ML-DFT (r2SCAN) predicts that HfRh4Zn2Ge (P4/mmm) has a mean interband ε″ (800–2500 nm) of 24.3.
ML-DFT (r2SCAN) gives Sr2Ta9CuPN4 (P2_1/m) an elastic constant C33 of 276 GPa.
ML-DFT (r2SCAN) predicts that Ca5SeS4 (I4/mmm) has a band gap pressure coefficient of -39 meV/GPa.
ML-r²SCAN+rVV10 predicts that Na(NH3)2Br (C2/c) has an elastic constant C12 of 10 GPa.
ML-r²SCAN+rVV10 gives La2AuSb2 (P4/mbm) a shear-wave speed cs of 1.87 km/s.
ML-DFT (r2SCAN) predicts that LaAl3ZnGa7Sn2 (Pm) has an elastic constant C44 of 28.5 GPa.
ML-r²SCAN+rVV10 with HSE06 band edges predicts that R-3m Bi4Se3 (0001)/P6_3/mmc YCuO2 (11-20) (remark: this method failed a lab check) has a Schottky barrier to the valence band of 1.29 eV.
ML-hybrid DFT (HSE06) predicts that ZnAl2GeN4 (I-4) has a magnetic moment per atom of 0.000 μB per atom.
ML-r²SCAN+rVV10 shifted to the HSE06 gap gives Cs4Ru2I3BrCl8 (P1) a limiting efficiency of a 0.5-micrometre-thick solar cell based on the direct absorption spectrum of 24.2 %.
ML-hybrid DFT (HSE06) predicts that AgBi2CuO2Se2 (P-4m2) has a predicted Eg^dir of 1.32 eV.
ML-DFT (r2SCAN) predicts that SrRu2Si6 (Immm) has an atomic volume of 17.1 Å³/atom.
ML-DFT (r2SCAN) predicts that MgCu2O2 (I41/amd) has an effective mass of the electron polaron of 0.50 mₑ.